Approximate values from a learned model for possibly hypothetical materials (not first-principles results).

Q: What does ML-hybrid DFT (HSE06) give for (NO)(SbF6) [Pa-3]?
A: The estimated bandgap energy is 5.2 eV.

Q: What does ML-DFT (r2SCAN) give for W3Sc on top of a-ZrO2 (remark: a learned potential made the glass)?
A: The work of separation with slabs frozen at the interface geometry is 4.0 J m⁻².